Approximate values: calculated results with some random noise added.

System: a substitutional In impurity (Ge or Si site) at the Si₀.₇₅Ge₀.₂₅-on-Si(110) interface (areal density 1.19 × 10¹⁴ cm⁻²) (remark: the alloy is an ordered stand-in); functional: approximate r2SCAN meta-GGA; bulk-to-interface segregation energy ΔE_seg (Si₀.₇₅Ge₀.₂₅ bulk reference): -0.03 eV.
The approximate HSE06 hybrid DFT number for the binding energy (neutral pair from neutral constituents, positive if bound) of the C_Si–Hᵢ center in alpha-quartz O₂Si is 1.58 eV.
Approximate HSE06 + SOC electron barrier height shift for sample 13 of the contact of amorphous Ti₀.₅₀(Si,Ge)0.50 on Si₀.₅Ge₀.₅ with Ge replaced by Al at plane 5, site 3 (1 Ge and 3 Si neighbours): about 0.63 eV.
In approximate r2SCAN meta-GGA, the E_mig for 3D diffusion associated with S migration by the interstitial mechanism in ZnSe (F-43m, zinc-blende, charge 0) is 0.8 eV.
Approximate PBE0 predicts the binding energy ((F_O-Hf_Al)⁻ from F_O⁰ + Hf_Al⁻, positive if bound) for the F_O–Hf_Al center in θ-Al₂O₃ to be 1.45 eV.
[approximate r2SCAN meta-GGA] The ΔE_seg per defect for a Σ3(112) grain boundary in W with H in hole 1 is -0.80 eV.
For vacancy-assisted diffusion of substitutional carbon on oxygen sites in rock-salt MgO (Fm3̄m, #225, charge state 0, unpaired electrons: 2) (remark: If the spin changes on the way, to 0 unpaired electrons, the barrier in r2SCAN could be as low as 3.45 eV; If the spin changes on the way, to 0 unpaired electrons, the barrier in HSE06 could be as low as 3.22 eV), we find the approximate r2SCAN meta-GGA energy of the highest-lying transition state in which the impurity atom moves to be about 3.47 eV.
The approximate HSE06 hybrid DFT E_mig for 3D diffusion for Pᵢ diffusion in zinc-blende AsGa (F4̄3m, #216, charge state +1) is about 0.40 eV.
Approximate r2SCAN meta-GGA binding energy ((Ge_Si-Liᵢ)⁺ from Ge_Si⁰ + Liᵢ⁺, positive if bound) for Ge on Si's site next to interstitial Li in α-quartz SiO2 (P3221): about -0.1 eV.
Based on approximate r2SCAN+rVV10 with HSE06 band edges, the conduction band lineup (Sb₂Te₃ measured from SbI₃) for a Sb₂Te₃/SbI₃ heterobilayer is estimated at about -1.1 eV.
The approximate HSE06 hybrid DFT result for the dopant segregation energy (interface minus Si bulk) of the GaP/Si(001) heterojunction with Pb replacing an interfacial Si atom (areal density 1.69 × 10¹⁴ cm⁻²) is about -0.07 eV.
Next is Mo0.5W0.5Te2 on InSe, where approximate r2SCAN+rVV10 with HSE06 band edges puts the conduction band lineup (Mo₀.₅W₀.₅Te₂ measured from InSe) at 0.3 eV.
The approximate r2SCAN+rVV10 with HSE06 band edges number for the valence band lineup (WTeSe measured from Ca(OH)₂) of a Ca(OH)₂/WTeSe heterobilayer (remark: this method failed a lab check: barrier for holes) is about 0.29 eV.
At the approximate HSE06 + SOC level, the electron barrier height shift for silicon contacted by amorphous Zr₀.₅₀Si₀.₅₀ (sample 2) with P in place of Si at site 2 of plane 3 (4 neighboring Si atoms) is 0.13 eV.
The value we adopt for the approximate r2SCAN+rVV10 with HSE06 band edges n-type Schottky barrier height of ZnAl₂Te₄ (100) covered by HfW₂ (100) (remark: this method failed a lab check: a barrier's change between two metals on one substrate) is 1.42 eV.
System: SnS2 on Bi2Te2Se; functional: approximate r2SCAN+rVV10 with HSE06 band edges; conduction band lineup (SnS₂ measured from Bi₂Te₂Se): 0.2 eV.
Within the approximate r2SCAN meta-GGA approximation, the binding energy ((Mg_Zr-Si_Zr)³⁻ from Mg_Zr²⁻ + Si_Zr⁻, positive if bound) for the Mg_Zr–Si_Zr center in m-O₂Zr (remark: some electrons of Mg_Zr–Si_Zr(-3) may be the host's own) takes the value about 0.62 eV.
Approximate HSE06 (VASP, unrelaxed, k points: 2, spin orbit: False) segregation energy relative to the bulk for sample 10 of the Si/amorphous Ti₀.₅₀Si₀.₅₀ junction with Si replaced by Sb at site 1 of the film (neighbour shell of 1 Ti and 3 Si): -1.0 eV.
